Estimated by a model fitted to DFT

According to estimated r²SCAN+rVV10, a TiSi<sub>2</sub>(010) (Cmcm)/cubic Pd(100) junction has a work of separation of 4.48 J/m².

At the estimated r²SCAN+rVV10 level, a cubic PrCd(111)/trigonal SrSb<sub>2</sub>O<sub>6</sub>(11-20) junction (remark: this method failed a lab check: work of separation) shows a work of separation of 3.45 J/m².

At the estimated r²SCAN+rVV10 level, a hexagonal LaZn<sub>5</sub>(10-10)/orthorhombic Sr<sub>2</sub>Sn(001) junction (remark: this method failed a lab check: work of separation) shows a work of separation of 1.52 J/m².

At the estimated r²SCAN+rVV10 level, a tetragonal Mo<sub>5</sub>Si<sub>3</sub>(100)/cubic BaMoO<sub>3</sub>(110) junction shows a work of separation of 2.13 J/m².

At the estimated r²SCAN+rVV10 level, P42/nmc HgI2(001) on F-43m GaAs(100) shows a work of separation of 0.25 J/m².

At the estimated r²SCAN+rVV10 level, a cubic Al(111)/orthorhombic Nb<sub>5</sub>B<sub>6</sub>(010) junction shows a work of separation of 3.71 J/m².

At the estimated r²SCAN+rVV10 level, a rhombohedral CuGaO<sub>2</sub>(01-12)/rhombohedral Sb<sub>2</sub>TeSe<sub>2</sub>(0001) junction shows a work of separation of 0.4 J/m².

At the estimated r²SCAN+rVV10 level, a tetragonal TiAl<sub>3</sub>(101)/cubic FeNi<sub>3</sub>(111) junction shows a work of separation of 3.86 J/m².

At the estimated r²SCAN+rVV10 level, a cubic Ni(100)/monoclinic MoTe<sub>2</sub>(001) junction shows a work of separation of 1.67 J/m².

At the estimated r²SCAN+rVV10 level, Fm-3m NdSe(100) on R-3m CaCN2(11-20) (remark: this method failed a lab check: work of separation) shows a work of separation of 0.77 J/m².

At the estimated r²SCAN+rVV10 level, a cubic LaPb<sub>3</sub>(100)/triclinic Ca<sub>2</sub>V<sub>2</sub>O<sub>7</sub>(101) junction (remark: this method failed a lab check: work of separation) shows a work of separation of 0.97 J/m².

According to estimated r²SCAN+rVV10, a cubic ThTe(111)/cubic Cu(110) junction has a work of separation of 2.64 J/m².

According to estimated r²SCAN+rVV10, a cubic Ag(100)/orthorhombic Cu<sub>3</sub>Al(021) junction has a work of separation of 2.25 J/m².

At the estimated r²SCAN+rVV10 level, Pm-3n V3Ge(100) on P-3m1 Co2AlSi2(11-20) shows a work of separation of 3.49 J/m².

According to estimated r²SCAN+rVV10, Pnnm Ti2Se(110) on P-3m1 Nd2O3(0001) (remark: this method failed a lab check: work of separation) has a work of separation of 1.85 J/m².

According to estimated r²SCAN+rVV10, a monoclinic GdNbO<sub>4</sub>(22-1)/orthorhombic FeSi<sub>2</sub>(010) junction has a work of separation of 1.06 J/m².

According to estimated r²SCAN+rVV10, a hexagonal Zr<sub>5</sub>Ge<sub>3</sub>(10-10)/cubic Cu<sub>3</sub>TaSe<sub>4</sub>(110) junction (remark: this method failed a lab check: work of separation) has a work of separation of 2.04 J/m².

According to estimated r²SCAN+rVV10, a hexagonal MoN(10-10)/tetragonal Hf<sub>3</sub>Si<sub>2</sub>(100) junction has a work of separation of 3.81 J/m².

At the estimated r²SCAN+rVV10 level, a cubic TbTe(100)/orthorhombic LaOS(201) junction (remark: this method failed a lab check: work of separation) shows a work of separation of 1.41 J/m².

At the estimated r²SCAN+rVV10 level, a monoclinic Y<sub>2</sub>SiO<sub>5</sub>(11-1)/rhombohedral KLaTe<sub>2</sub>(0001) junction shows a work of separation of 0.7 J/m².

At the estimated r²SCAN+rVV10 level, a tetragonal In(110)/hexagonal Nb<sub>3</sub>Se<sub>4</sub>(10-10) junction shows a work of separation of 1.25 J/m².

According to estimated r²SCAN+rVV10, a hexagonal V<sub>2</sub>AlC(0001)/cubic Cr(110) junction has a work of separation of 4.82 J/m².

According to estimated r²SCAN+rVV10, a rhombohedral MoB<sub>2</sub>(10-14)/tetragonal CsN<sub>3</sub>(110) junction (remark: this method failed a lab check: work of separation) has a work of separation of 0.36 J/m².

According to estimated r²SCAN+rVV10, a cubic ZrRh<sub>3</sub>(110)/tetragonal NbIr(110) junction has a work of separation of 5.28 J/m².

At the estimated r²SCAN+rVV10 level, Im-3m Nb(100) on Fm-3m Li3Sb(100) (remark: this method failed a lab check: work of separation) shows a work of separation of 1.44 J/m².

At the estimated r²SCAN+rVV10 level, I4/mcm RbN3(001) on P-4m2 AlInP2(001) [zincblende (100)] shows a work of separation of 0.46 J/m².

According to estimated r²SCAN+rVV10, La(001) on YVO4(110) (zircon structure) (remark: this method failed a lab check: a work of adhesion's change between two substrates) has a work of separation of 1.49 J/m².

At the estimated r²SCAN+rVV10 level, a tetragonal Ni<sub>3</sub>P(110)/rhombohedral KNO<sub>3</sub>(11-20) junction (remark: this method failed a lab check: work of separation) shows a work of separation of 0.63 J/m².

According to estimated r²SCAN+rVV10, Ag(111) on SiC(110) (zinc blende structure) (remark: this method failed its lab check) has a work of separation of 1.94 J/m².

According to estimated r²SCAN+rVV10, a rhombohedral NaScO<sub>2</sub>(10-14)/cubic NaCl(110) junction has a work of separation of 0.44 J/m².

At the estimated r²SCAN+rVV10 level, an orthorhombic NiB(010)/cubic TiC(100) junction shows a work of separation of 2.58 J/m².

According to estimated r²SCAN+rVV10, a tetragonal MgGeAs<sub>2</sub>(110)/tetragonal ThCl<sub>4</sub>(101) junction has a work of separation of 0.41 J/m².